Q: What does ML-r2SCAN meta-GGA give for Na4CuTeO6 in No. 2?
A: The maximum phonon gap is 16 1/cm.

Task: estimate the ML-r²SCAN+rVV10 result for a tetragonal InGaAs<sub>2</sub>(001) [zincblende (100)]/orthorhombic Ca<sub>3</sub>Ti<sub>2</sub>O<sub>7</sub>(100) junction.
Answer: shortest film–substrate distance 1.92 Å

Q: What does ML-r2SCAN meta-GGA give for Ba<sub>4</sub>Pt<sub>2</sub>In<sub>3</sub> in C2/m?
A: The L* is 75.8.

Task: estimate the ML-r2SCAN meta-GGA result for LiGdP4O12 in C2/c.
Answer: averaged LO-phonon energy E<sub>LO</sub> 69.1 meV